Values estimated by a neural network.

We ran ML-DFT-r2SCAN on the (0001) surface of AgCu5O3 (P-3m1) and found that its ionization potential is 5.04 eV. When RbKCl$_6$ (1 1 0) (P2/m) is calculated with ML-r2SCAN+rVV10, the ionization potential is 6.64 eV. When Ca$_4$MgZnCdHgS$_8$ (0 0 1) (P4/nmm) is calculated with ML-DFT-r2SCAN, the ionization potential is 5.49 eV. We ran ML-r2SCAN+rVV10 on Nd$_2$YMgO$_5$Cl (1 0 $\bar{1}$) (P2$_1$/c) (remark: 4f levels left out) and found that its ionization potential is 5.63 eV. We ran ML-r2SCAN+rVV10 on the (131) surface of Ca2NiPaO6 (C2/m) and found that its ionization potential is 5.73 eV. We ran ML-r2SCAN+rVV10 on CdMn$_3$Te$_4$ (1 0 2) (I$\bar{4}$2m) and found that its ionization potential is 5.60 eV. We ran ML-r2SCAN+rVV10 on Ag$_2$CdSiO$_4$ (0 0 1) (I$\bar{4}$2m) and found that its ionization potential is 5.31 eV. When La$_2$GeO$_2$N$_2$ (0 0 1) (Imma) is calculated with ML-r2SCAN+rVV10, the ionization potential is 4.01 eV. When Sr$_2$AlPN$_4$ (0 1 2) (P2$_1$/m) is calculated with ML-DFT-r2SCAN, the ionization potential is 2.98 eV. We ran ML-r2SCAN+U+rVV10 on Y$_2$MnO$_4$ (0 0 1) (Cmce) and found that its ionization potential is 4.54 eV. We ran ML-DFT-r2SCAN on the (0001) surface of SrSnTeO6 (P312) and found that its ionization potential is 4.97 eV. We ran ML-r2SCAN+rVV10 on the (11-3) surface of Al(SH)Se (Cm) and found that its ionization potential is 6.13 eV. When the (10-10) surface of InGa3Sb3P (P63mc) is calculated with ML-DFT-r2SCAN, the ionization potential is 4.80 eV. When the (110) surface of Ti2SiO6 (P42/mnm) is calculated with ML-DFT-r2SCAN, the ionization potential is 7.83 eV. We ran ML-r2SCAN+rVV10 on the (211) surface of Sr2MgMoO6 (Fm-3m) and found that its ionization potential is 5.53 eV. We ran ML-r2SCAN+rVV10 on Nb$_3$Se$_5$Br$_7$ (1 0 0) (P2$_1$/m) and found that its ionization potential is 5.73 eV.